Estimated by a model fitted to DFT

formula  system  theory  remark  trap level Et − Ev (+/0) [eV]
4H-SiC  O interstitial complexed with a Sc substitutional on Si  ML-HSE06  shallow levels aren't counted  0.54